Surrogate-model predictions

Compound, Method, Remark, Result
bcc Cs(100) on a C15 PrMg2(100) substrate, ML-estimated r2SCAN+rVV10, -, separation work 0.62 J m⁻²
tetragonal SnO2(100) on a cubic CdF2(111) substrate, ML-estimated r2SCAN+rVV10, -, separation work 1.63 J m⁻²
cubic ZrC(100) on a trigonal MgAl2C2(10-11) substrate, ML-estimated r2SCAN+rVV10, this method failed a lab check: work of separation, separation work 2.28 J m⁻²
orthorhombic ScGe(111) on a TiO2(110) (P4_2/mnm) substrate, ML-estimated r2SCAN+rVV10, this method failed a lab check: work of separation, separation work 1.38 J m⁻²
cubic RhSi(111) on a tetragonal Co2B(101) substrate, ML-estimated r2SCAN+rVV10, -, separation work 4.02 J m⁻²
TiSi2(001) (Fddd) on an anti-ThCr2Si2-type La2BiO2(103) substrate, ML-estimated r2SCAN+rVV10, -, separation work 1.6 J m⁻²
face-centered cubic Ni(111) on an orthorhombic Y3TaO7(110) substrate, ML-estimated r2SCAN+rVV10, this method failed a lab check: work of separation, separation work 1.69 J m⁻²
fcc Co(111) on an orthorhombic Ni3B(001) substrate, ML-estimated r2SCAN+rVV10, -, separation work 4.54 J m⁻²
rhombohedral KPrS2(10-14) on a cubic RbAu(110) substrate, ML-estimated r2SCAN+rVV10, -, separation work 0.47 J m⁻²
P-6m2 WC(10-11) on Immm Rb2PtS2(001), ML-estimated r2SCAN+rVV10, this method failed a lab check: work of separation, separation work 0.41 J m⁻²
cubic Xe(110) on a pyrochlore La2Zr2O7(110) substrate, ML-estimated r2SCAN+rVV10, -, separation work 0.18 J m⁻²
4H SiC(0001)A on a monoclinic MnPS3(001) substrate, ML-estimated r2SCAN+rVV10, -, separation work 1.37 J m⁻²
La(111) coating on scheelite-type CaMoO4(001), ML-estimated r2SCAN+rVV10, this method failed a lab check: a work of adhesion's change between two substrates, ideal work of separation (W_sep) 1.86 J m⁻²
tetragonal HfH2(112) on a hexagonal Ti2InN(0001) substrate, ML-estimated r2SCAN+rVV10, -, separation work 2.83 J m⁻²
CuPd(110) coating on N-terminated TaN(0001) (tungsten carbide type), ML-estimated r2SCAN+rVV10, "this method has passed no lab check, and failed one on pairs that react", ideal work of separation (W_sep) 2.56 J m⁻²
cubic Ir(110) on a tetragonal La2O2Te(102) substrate, ML-estimated r2SCAN+rVV10, this method failed a lab check: work of separation, separation work 1.62 J m⁻²
Rh(001) coating on TiO2(100) (rutile type), ML-estimated r2SCAN+rVV10, this method failed a lab check: a work of adhesion's change between two substrates, ideal work of separation (W_sep) 1.26 J m⁻²
L12 CuAu3(110) on a cubic RuSi(100) substrate, ML-estimated r2SCAN+rVV10, this method failed a lab check: work of separation, separation work 2.84 J m⁻²
P42/mnm CoF2(100) on F-43m GaP(110), ML-estimated r2SCAN+rVV10, -, separation work 0.71 J m⁻²
hexagonal HfB2(0001) on a cubic CoAl(110) substrate, ML-estimated r2SCAN+rVV10, -, separation work 4.7 J m⁻²
TaN(10-11) (P-62m) on a cubic ScPt(110) substrate, ML-estimated r2SCAN+rVV10, -, separation work 2.97 J m⁻²
hexagonal Zn(0001) on a hexagonal TaSi2(10-11) substrate, ML-estimated r2SCAN+rVV10, -, separation work 2.09 J m⁻²
Hf(0001) coating on wolframite-type InTaO4(010), ML-estimated r2SCAN+rVV10, this method failed a lab check: a work of adhesion's change between two substrates, ideal work of separation (W_sep) 3.33 J m⁻²
Pm-3m YMg(110) on Pm-3m FeRh(100), ML-estimated r2SCAN+rVV10, -, separation work 3.41 J m⁻²